{"formula": "Y2ZrIn3SnN7", "sg": "P-3m1, no. 164", "case": "(10-10) surface plane", "xc": "ML-r2SCAN meta-GGA", "ionization potential [eV]": 3.94}
{"formula": "CsHgTe", "sg": "C2/m, no. 12", "case": "(0 0 1) surface plane", "xc": "ML-r2SCAN meta-GGA", "ionization potential [eV]": 3.23}
{"formula": "ScSiTe3", "sg": "R-3, no. 148", "case": "(0001) surface plane", "xc": "ML-r2SCAN meta-GGA", "ionization potential [eV]": 5.79}
{"formula": "SnHg2F6", "sg": "P321, no. 150", "case": "(10-10) surface plane", "xc": "ML-r2SCAN meta-GGA", "ionization potential [eV]": 7.87}
{"formula": "CsAsP2O7", "sg": "C2", "case": "(101) surface", "xc": "ML-r2SCAN+U", "ionization potential [eV]": 6.72}
{"formula": "BaTi(AlO3)2", "sg": "R-3", "case": "(10-14) surface", "xc": "ML-r2SCAN meta-GGA", "ionization potential [eV]": 6.24}
{"formula": "CoMoSeO6", "sg": "P2_12_12, no. 18", "case": "(0 0 1) surface plane", "xc": "ML-r2SCAN meta-GGA", "ionization potential [eV]": 7.38}
{"formula": "La2Se3", "sg": "Pnma, no. 62", "case": "(0 1 3) surface plane", "xc": "ML-r2SCAN meta-GGA", "ionization potential [eV]": 5.15}
{"formula": "Nd2MgCO6", "sg": "P2_1/c, no. 14", "case": "(0 1 1) surface plane", "xc": "ML-r2SCAN meta-GGA", "remark": "4f levels left out", "ionization potential [eV]": 5.19}
{"formula": "SrMgF4", "sg": "Cmc2_1, no. 36", "case": "(0 1 0) surface plane", "xc": "ML-r2SCAN+rVV10", "ionization potential [eV]": 8.64}
{"formula": "Ba5Bi8Mn4O21", "sg": "I4/m", "case": "(110) surface", "xc": "ML-r2SCAN meta-GGA", "ionization potential [eV]": 3.08}
{"formula": "Li2Tl2SiTe4", "sg": "Fmm2, no. 42", "case": "(0 1 0) surface plane", "xc": "ML-r2SCAN+rVV10", "ionization potential [eV]": 4.79}
{"formula": "K3Cd2Cl2F5", "sg": "I4/mmm, no. 139", "case": "(1 0 4) surface plane", "xc": "ML-r2SCAN meta-GGA", "ionization potential [eV]": 6.34}
{"formula": "Sc3Al9Bi4S24", "sg": "C2, no. 5", "case": "(1 1 -1) surface plane", "xc": "ML-r2SCAN meta-GGA", "ionization potential [eV]": 6.18}
{"formula": "TlKCdSnS4", "sg": "P-1, no. 2", "case": "(0 1 0) surface plane", "xc": "ML-r2SCAN+rVV10", "ionization potential [eV]": 5.23}
{"formula": "NbO(PO4)", "sg": "P41212", "case": "(100) surface", "xc": "ML-r2SCAN meta-GGA", "ionization potential [eV]": 8.95}